A fitted model's guesses for known or invented materials (not calculations)

* a-Zr₀.₅₂Si₀.₄₈Ox: ML-r2SCAN (remark: a learned potential made the glass) static relative permittivity 11
* a-Al₀.₆La₀.₁₆Zr₀.₁₄Ti₀.₁O₁.₆₂: ML-r2SCAN (remark: a learned potential made the glass) static relative permittivity 15